According to an ML model of the study of adsorption in HSE06 (starting from r2SCAN's structures), the Gd2SeO4(1 0 0) surface [Cmc21] has an adsorption energy of CO by HSE06 of -0.36 eV.

At the ML-PBEsol level, W2GaZn3 [P4mm] shows a resistivity at 300 K of 16.6 μΩ cm.

According to ML-r2SCAN, amorphous TiBZrOx (Ti:B:Zr = 46:45:9) (remark: a learned potential made the glass) has a static dielectric constant of 14.2.

At the ML-r2SCAN+rVV10 level, a single Li ↔ Hg site swap in lithium mercury indium telluride (LiHg2InTe4) [I-42m] (charge: 0) shows an energy to exchange two nearby atoms of 0.21 eV.

According to ML-r2SCAN, TlAgAl2Si2O8 [R3] has a predicted band gap of 3.67 eV.

According to ML-r2SCAN, amorphous Co–Zr–Si (74 at.% Co, 11 at.% Zr and 15 at.% Si) (remark: a learned potential made the glass) has a density of 7.92 g/cm³.

At the ML-r2SCAN+rVV10 level, NiAl(110) on BaWO4(101) (scheelite structure) (remark: this method failed a lab check) shows a work of separation of 0.56 J/m².

According to ML-r2SCAN, the ordered RuGe0.5Si0.5(1 0 2) surface [P21] has a work function of 4.88 eV.

At the ML-BEEF-vdW, on RPBE's structures level, a (10-10) slab of indium hydride (InH2) [P6/mmm] shows an adsorption energy of H by BEEF-vdW of 0.39 eV.

According to ML-r2SCAN with HSE06 band edges, a N-on-S substitution (NS) in BaAuSF [Cmme] (remark: further charges may be stable) has a transition level above valence band (0/-1) of 1.22 eV.

According to ML-r2SCAN+rVV10, Ni(001) on TiSi(110) (FeB structure) (remark: this method failed a lab check) has a work of separation of 4.09 J/m².

At the ML-r2SCAN+rVV10 level, C12H10N2In2 [P21] shows a mean electron mass of 3.9 electron masses.

According to ML-r2SCAN, cesium gold aluminum fluoride (Cs2AuAlF6) [C2/m] (at 300 kelvin) has an isotopically pure lattice thermal conductivity of 0.81 W/(m K).

According to ML-r2SCAN, ordered Hf0.25Zr0.25Ti0.5WC2 [P4mm] has a shear modulus of 221 GPa.

At the ML-r2SCAN+rVV10 level, sodium zinc indium fluoride (Na3Zn4InF12) [P-1] shows a hole mass of 2.77 m_e.

According to ML-r2SCAN, K3H12Pt2Rh [P1] has a hole mass of 1.65 m_e.